Predictions of a model fitted to DFT for known or invented materials (not first-principles results)

Compound & Space group & Functional & Predicted band gap Eg [eV] \\
\hline
rhombohedral C3 Pt4 Rh2 & R-3m & ML-r2SCAN & 0.0 \\
triclinic Ga3 O27 Sc3 Sn6 Sr6 W2 & P-1 & ML-r2SCAN & 1.8 \\